SiAsSe (Pnna, No. 52) was studied in ML-r²SCAN and r²SCAN+rVV10, where its low-frequency dielectric constant equals 9.3.
Na₂AgP (Cmcm, No. 63) was studied in ML-r²SCAN+rVV10, where its low-frequency dielectric constant equals 15.2.
Within ML-r²SCAN, Ba3PtO2(AlO3)2 (P-1) is found to have a low-frequency dielectric constant of 12.8.
AgCrSiO4 (P43212) was studied in ML-r²SCAN, where its low-frequency dielectric constant equals 9.8.
Within ML-r²SCAN and r²SCAN+rVV10, KYCdSeS₂ (P3, No. 143) is found to have a low-frequency dielectric constant of 10.9.
Within ML-r²SCAN, Y4N2Te2S (C2/m) is found to have a low-frequency dielectric constant of 17.2.
Within ML-r²SCAN+rVV10, Fr₃Cs₃Ir₂F₁₄ (Cm, No. 8) is found to have a low-frequency dielectric constant of 6.48.
SnNbF₇ (P2₁/m, No. 11) was studied in ML-r²SCAN and r²SCAN+rVV10, where its low-frequency dielectric constant equals 23.8.
Within ML-r²SCAN and r²SCAN+rVV10, BaSrCdAs2 (Cmc21) is found to have a low-frequency dielectric constant of 16.9.
Y₃BiO₆ (P-1, No. 2) was studied in ML-r²SCAN, where its low-frequency dielectric constant equals 17.6.
cobalt ferrite (CoFe₂O₄) (Fd-3m, No. 227) was studied in ML-r²SCAN+U and HSE06, where its low-frequency dielectric constant equals 15.5.
Within ML-r²SCAN, Ca3TiO5 (P-1) is found to have a low-frequency dielectric constant of 19.2.
Within ML-r²SCAN+U and HSE06, K₃NiO₄ (Fmm2, No. 42) is found to have a low-frequency dielectric constant of 7.1.
Within ML-r²SCAN+rVV10 and HSE06, W(IO₃)(OH) (Pnma, No. 62) is found to have a low-frequency dielectric constant of 14.6.
BaInMgFeO₅ (P-1, No. 2) was studied in ML-r²SCAN+U and HSE06, where its low-frequency dielectric constant equals 13.9.
Within ML-r²SCAN, InSbO₃ (C2/c, No. 15) is found to have a low-frequency dielectric constant of 13.7.